compound, space group, case, method, remark, result
HoY7O12, I212121, -, ML-r2SCAN0, -, optical dielectric constant 3.4
KVSi₂O₆, "Pnma, orthorhombic", (012) face, ML-r2SCAN, -, ionization potential 3.9 eV
As₂P₂C₂S, "P3̄m1, trigonal", -, ML-r2SCAN, -, E_form 0.1 eV atom⁻¹
PRh₃, "Pmma, orthorhombic", (001) face, ML-r2SCAN, -, work function φ 4.8 eV
MgAl2CTe2, P-3m1, -, ML-r2SCAN, -, r2SCAN-calculated ε_inf 9
"β-Al₁.₂₅In₀.₂₅Ga₀.₅O₃/β-Al₁.₅In₀.₂₅Ga₀.₂₅O₃ heterostructure, (2̄01) orientation, at the in-plane lattice constant of β-AlGaO₃", -, -, an ML model of a dielectric-dependent hybrid + spin-orbit coupling, this method failed a lab check, valence band offset of β-Al₁.₂₅In₀.₂₅Ga₀.₅O₃ with respect to β-Al₁.₅In₀.₂₅Ga₀.₂₅O₃ 0.1 eV
Ag₂ZrIn, "P4mm, tetragonal", -, ML-r2SCAN, -, G-modulus 38 GPa
FrCsU₂O₇, "I4̄2d, tetragonal", -, ML-r2SCAN, -, average electron effective mass 21 m_0